Estimated by a model fitted to DFT

formula, theory, remark, work of separation [J/m²]
cubic SrHg(100) on layered perovskite Ca3Ti2O7(100), ML-r²SCAN+rVV10, this method failed a lab check: work of separation, 1.3
Pm-3m ZrRu(110) on Pnma SrZrO3(001), ML-r²SCAN+rVV10, this method failed a lab check: work of separation, 2.4
cubic ZnSe(110) on tetragonal GeO2(101), ML-r²SCAN+rVV10, -, 0.4
tetragonal Nb4O5(201) on orthorhombic BaAu2P4(011), ML-r²SCAN+rVV10, this method failed a lab check: work of separation, 1.9
R-3m Sr3P2O8(01-12) on C2/c Nb2O5(100), ML-r²SCAN+rVV10, -, 0.9
hexagonal Nb3Se4(10-10) on tetragonal Nb5Si3(110), ML-r²SCAN+rVV10, -, 1.9
inverse perovskite Ti3AlN(100) on orthorhombic YGe(010), ML-r²SCAN+rVV10, -, 3.7
cubic Si(100) on orthorhombic InGaN2(010) [wurtzite (10-10)], ML-r²SCAN+rVV10, -, 2.2